- EuSi2/Si(001) interface, with segregated In: ML-r²SCAN with HSE06 band edges (remark: this method failed a lab check) Schottky barrier to the conduction band 0.5 eV
- YC2 on Si(001): ML-r²SCAN with HSE06 band edges (remark: this method failed a lab check) Schottky barrier to the conduction band 0.3 eV
- ZrC/ZnO(10-10) interface: ML-r²SCAN with HSE06 band edges (remark: this method failed a lab check) Schottky barrier to the conduction band -0.1 eV
- TaB/ZnS(001) interface: ML-r²SCAN with HSE06 band edges (remark: this method failed a lab check) Schottky barrier to the conduction band 1.1 eV